Rough figures, taken from calculations and perturbed at random

According to approximate HSE06, the O vacancy paired with the O vacancy in rutile GeO2 has a neutral-state association energy of 0.66 eV.

At the approximate HSE06 level, the B_Si substitutional defect as a nearest neighbour of one In atom in place of a host Si atom in silicon shows an energy released by the reaction B_Si(-1) + In_Si(0) + h⁺ → B_Si–In_Si(0) of 0.57 eV.

At the approximate HSE06 level, C replacing an As atom paired with Si on the Al site in zinc-blende AlAs shows a binding energy for E_F pinned at the conduction band's bottom of 0.5 eV.

According to approximate r2SCAN meta-GGA, vanadium migration by the interstitial mechanism in WSe2 (P63/mmc) (bulk 2H, charge +2, unpaired electrons: 3) (remark: r2SCAN's barrier changed by -0.15 eV from the smaller supercell to the larger, so it may not be converged in the cell's size; In r2SCAN, at the lowest form or the saddle, the supercell's whole layers have slid past each other by 0.3 Å, which one atom in a real crystal can't cause, so the real barrier may differ) has a migration barrier (within the (0 0 1) plane) of 1.22 eV.

According to approximate HSE, a vanadium atom occupying a silicon lattice site next to a silicon vacancy defect in 4H-silicon carbide (remark: vanadium_Si–v_Si can rearrange into a lower defect; v_Si can rearrange into a lower defect) has a pair binding energy (positive if bound) for vanadium_Si′ + Vac_Si′′ → (vanadium_Si-Vac_Si)′′′ of 0.41 eV.

At the approximate HSE06 level, W at a site normally held by Hf paired with substitutional Al on the Hf site at nearest-neighbour distance in HfZrO4 (Pc) (an ordered alloy) shows a fixed-charge binding energy for Al_Hf(0) + W_Hf(+2) → Al_Hf–W_Hf(+2) of 0.78 eV.

At the approximate HSE06 level, a complex of substitutional arsenic on the boron sublattice and silicon in place of one boron atom in cubic BAs shows an energy of the +3/+2 transition above the valence band top of 0.29 eV.

At the approximate HSE06 level, Be on Ga's site next to interstitial H in zinc-blende GaAs (remark: at or just beyond a band edge in HSE06) shows a E_C − ε(0/-2) of -0.1 eV.

At the approximate HSE06 level, S on O's site next to interstitial F in monoclinic HfO2 (P21/c) (remark: S_O–F_i can rearrange into a lower defect) shows a ε(+2/+1) referenced to the valence band edge of 1.41 eV.

According to approximate HSE06, a nearest-neighbor pair of titanium in place of one hafnium atom and substitutional boron on the silicon sublattice in hafnon, HfSiO4 (remark: the host may rearrange around B_Si–Ti_Hf(+2)) has a binding energy with the Fermi level at the valence band's top of 0.41 eV.

According to approximate HSE06, the Ca_Ga-Ge_Ga complex in wurtzite GaN has a fixed-charge binding energy for Ca_Ga(0) + Ge_Ga(+1) → Ca_Ga–Ge_Ga(+1) of 0.36 eV.

According to approximate HSE06, Ca atom at an interstitial site in the +2 charge state in LaAlO3 (R-3c) (rhombohedral) has a diffusion barrier (along [1 2 -1]) of 0.83 eV.

According to approximate HSE06, the +5 state of P interstitial in Al2O3 (C2/m) (θ-phase) (remark: r2SCAN's barrier changed by +0.41 eV from the smaller supercell to the larger, so it may not be converged in the cell's size; In r2SCAN a form with the displaced host atom further from the guest, or the host further rearranged, lies up to 0.6 eV below the lowest compact form) has an activation energy for migration (along [0 1 0]) of 3.08 eV.

According to approximate HSE06, an O vacancy next to a missing Si atom in sinoite (Si2N2O) (remark: v_Si can rearrange into a lower defect) has a binding energy of the pair in charge state -1 of 3.52 eV.

At the approximate HSE06 level, a complex of a Re atom occupying a Mo site and the S vacancy in bulk 2H-MoS2 shows a +1/0 level relative to the VBM of -0.2 eV.

According to approximate r2SCAN, interstitial zinc diffusion in La2O3 (P-3m1) (hexagonal, charge 0) has a kinetic barrier to long-range diffusion (within the (0 0 1) plane) of 0.9 eV.

According to approximate HSE06, a vacancy of O next to a vacancy of Zn in crystalline InGaZnO4, with Ga and Zn ordered in rows has a binding energy (positive if they attract) (v_O(+2) + v_Zn(-1) → v_O–v_Zn(+1)) of 1.51 eV.

According to approximate HSE06, Al on Y's site next to Al on Y's site in bixbyite Y2O3 has a distance of the +1/0 level below the conduction band of 4.53 eV.

At the approximate HSE06 level, C on the O sublattice and Mg on the Ga sublattice on neighbouring sites in beta-Ga2O3 (C2/m) (remark: C_O–Mg_Ga(+5) has rearranged away from the named sites; C_O–Mg_Ga(+5) may not be converged; the host may rearrange around C_O–Mg_Ga(+5); C_O(+5) may not be converged) shows a binding energy when E_F lies at the host's own trapped hole's level of 3.53 eV.

According to approximate HSE06, Sn atom at an interstitial site in the +2 charge state in zinc-blende ZnS (remark: In r2SCAN a form with the displaced host atom further from the guest, or the host further rearranged, lies up to 0.2 eV below the lowest compact form) has a hopping barrier for long-range diffusion (in all three dimensions) of 0.89 eV.

At the approximate HSE06 level, Ge on C's site next to N on C's site in C (Fd-3m) shows a complex binding energy for total charge +1 of 0.99 eV.

At the approximate HSE06 level, the C_Si-O_i pair in β-Si3N4 (remark: C_Si–O_i(0) can rearrange into a lower defect; C_Si–O_i can rearrange into a lower defect) shows a E(0/-2) − E_VBM of 2.88 eV.

At the approximate HSE06 level, the N_P-V_In complex in ZB InP (remark: N_P–v_In can rearrange into a lower defect; v_In can rearrange into a lower defect) shows a binding energy (positive if they attract) (N_P(0) + v_In(-2) → N_P–v_In(-2)) of 0.03 eV.

At the approximate HSE06 level, the Al_Zr-Sr_Zr complex in monoclinic ZrO2 (remark: the host may rearrange around Al_Zr–Sr_Zr(0); the host may rearrange around Al_Zr–Sr_Zr(-1)) shows a ε(0/-1) above the valence band maximum of 0.42 eV.

At the approximate HSE06 level, a complex of a N_O substitution and substitutional N on the O sublattice in bixbyite Sc2O3 shows a location of ε(+1/-2) above the valence band edge of 2.62 eV.

At the approximate HSE06 level, a nearest-neighbor pair of a missing nitrogen atom and gallium replacing an aluminum atom in wurtzite AlN shows an energy released by the reaction Ga_Al(0) + v_N(0) → Ga_Al–v_N(0) of 0.26 eV.

According to approximate r2SCAN, interstitial Sn diffusion in ZnO (P63mc) (wurtzite, charge +2) has a migration barrier (within the (0 0 1) plane) of 1.14 eV.

According to approximate HSE06, a complex of carbon substituting for oxygen and a Ga_Si substitution in alpha-quartz SiO2 (P3221) (remark: C_O–Ga_Si(+3) can rearrange into a lower defect; C_O–Ga_Si(+3) may not be converged; C_O–Ga_Si(+1) has rearranged away from the named sites; C_O–Ga_Si can rearrange into a lower defect; the host may rearrange around C_O–Ga_Si(+3)) has a position of the +3/+1 level above the VBM of 1.67 eV.

At the approximate r2SCAN level, Br migration by the interstitial mechanism in WS2 (P63/mmc) (bulk 2H, charge +1) shows a kinetic barrier to long-range diffusion (within the (0 0 1) plane) of 0.43 eV.

According to approximate HSE06, Ge on the In site next to N in place of one O atom in bixbyite In2O3 has a +3/0 level relative to the VBM of 1 eV.

According to approximate r2SCAN, Ta migration by the interstitial mechanism in GaSb (F-43m) (zinc-blende, charge +2, unpaired electrons: 3) (remark: The search reached its limit of time before it had tried every likely hop, so a lower path is likelier than usual; The lowest form's or the saddle's largest moves, in the smaller cell and then in HSE06, add up to over 0.8 Å, so HSE06's value is less sure) has a long-range migration barrier (in all three dimensions) of 1.37 eV.

According to approximate HSE06, the Al_Ti-H_i complex in anatase TiO2 (I41/amd) has a +1/0 level relative to the VBM of 0.42 eV.